Machine-learning estimates, not calculations

At the ML-predicted HSE06 level, Al substituting for Zr paired with substitutional Si on the O sublattice in monoclinic ZrO2 shows a binding energy (attraction positive) for Al_Zr(-1) + Si_O(+2) → Al_Zr–Si_O(+1) of 2.51 eV.
At the surrogate HSE06 level, substitutional F on the As site directly beside Hf substituting for Ga in zinc-blende GaAs (remark: shallow levels aren't counted) shows a +3/+1 ionization level above the VBM of 0.25 eV.